Surrogate-model predictions

- zinc-blende SiGe in F-43m, C on Si's site next to interstitial Mn, an ordered alloy: estimated HSE06 (remark: shallow levels aren't counted) (0/+1) charge transition level above the VBM 0.76 eV